Formula; Symmetry; System; Theory; Remark; Result
orthorhombic ZnMn2N3; Immm, #71; neutral zinc vacancy (VZn), zinc-rich environment; ML-r²SCAN; -; formation energy 1.0 eV
Mn2Fe12Cu5Ge5O26; P-1; -; ML-r2SCAN+U; -; predicted band gap 1.1 eV
orthorhombic Zn2TaN3; Cmc2_1, #36; nitrogen-on-tantalum antisite defect (NTa); ML-DD-RSH-CAM; further charges may be stable; (0/-) thermodynamic transition level above the valence band edge 2.8 eV
tetragonal SrCaCd2F8; I-4m2, #119; -; ML-r2SCAN+rVV10; -; bulk elastic modulus 95 GPa
Os(0001) coating on Pd2Si(10−11) (Fe2P structure); -; -; ML-r2SCAN+rVV10; this method failed a lab check; work of separation 3.5 J m-2
Er3In5O12; R-3; temperature: 300; ML-r²SCAN; -; Tr(κ_L)/3 of the isotopically pure material at 300 K (BTE, r2SCAN functional) 7 W m⁻¹ K⁻¹
amorphous GeNbGaOx (Ge:Nb:Ga = 39:32:29); -; -; ML-r2SCAN+rVV10; a learned potential made the glass; volumetric mass density 4.2 g/cc
Fe(110) on YAlO3(100) (orthorhombic perovskite structure); -; -; ML-r2SCAN+rVV10 with HSE06 band edges; -; φ_Bn 3.0 eV
GdZrF7; P21; -; ML-r²SCAN; -; optical permittivity ε_opt 2.2
Pnma Ru2Si(010)/I4/mmm Ba2HfS4(001) contact; -; -; ML-r2SCAN+rVV10 with HSE06 band edges; this method failed a lab check; φ_Bn -0.7 eV
Sc4CTe2S; P2/m; -; ML-r²SCAN; -; formation energy per atom -1.4 eV/atom
orthorhombic LaPtSi; Pnma, #62; (101) surface plane; ML-r²SCAN; -; vacuum work function 2.4 eV
trigonal Rb3LaAs2O6; P-3m1, #164; -; ML-r²SCAN; -; m_h* 1.9 mₑ
monoclinic LaSc3Sn4Cl4O12; C2/m, #12; -; ML-r²SCAN; -; average electron effective mass 0.5 mₑ
CaRa7O8; Cm; -; ML-r²SCAN; -; mean linear CTE at 300 K 14 ×10⁻⁶ K⁻¹
triclinic Ba2LaO4; P1, #1; barium vacancy (VBa), under the most favorable growth conditions for the defect; ML-r2SCAN with HSE06 band edges; further charges may be stable; formation energy ΔE_f with the Fermi level at the center of the bandgap 0.7 eV
K(110) on NiSi2(111) (fluorite structure); -; -; ML-r2SCAN+rVV10; this method failed a lab check; work of separation 1.2 J m-2
orthorhombic HfAs; Pmmm, #47; (001) surface plane; ML-r2SCAN+rVV10; -; vacuum work function 4.4 eV
C2/m Ti8Se3(20-1)/P6_3/m Si3N4(10-10); -; -; ML-r2SCAN+rVV10; this method failed a lab check; work of separation 3.3 J m-2
cubic Ti3V; Pm-3n, #223; paired V-on-Ti and Ti-on-V antisites, charge: 0; ML-r²SCAN; -; energy required to interchange two atoms on nearby lattice sites 0.1 eV
orthorhombic MnGa2TeO8; Cmmm, #65; -; ML-r2SCAN+U; -; predicted band gap 1.5 eV
orthorhombic FeAlSi2; Cmce, #64; -; ML-r²SCAN; -; predicted band gap 0.0 eV
K3TaF8; P63mc; (11-20) surface; ML-r2SCAN+rVV10; -; surface energy per unit area 0.3 J m-2
triclinic MgZnAs2C4Se4N2; P-1, #2; -; ML-HSE06; -; predicted band gap 2.6 eV